Learned estimates of DFT results for possibly hypothetical materials:

MnO4SiZn (Cmcm, No. 63)
functional: ML-r2SCAN+U and HSE06
εs: 11.7

CdCs2Cu2Se2Te2Zn (P-1, No. 2)
functional: ML-r2SCAN and r2SCAN+rVV10
εs: 9.9

KTbTe2 (R-3m, No. 166)
functional: ML-r2SCAN+rVV10
εs: 12.0

Cu2MnO9PdSr2 (P-1, No. 2)
functional: ML-r2SCAN, with HSE06's ε∞
εs: 14.7

C21H13CdNO4 (P-1, No. 2)
functional: ML-r²SCAN
εs: 4.44

Bi2O11Te4 (C2/c, No. 15)
functional: ML-r²SCAN
εs: 34.1

Al3O3(BO3) (P63/m)
functional: ML-r2SCAN, with HSE06's ε∞
εs: 6.52

Co6O10Se5Ti3 (P2_1/c, No. 14)
functional: ML-HSE06
εs: 19.4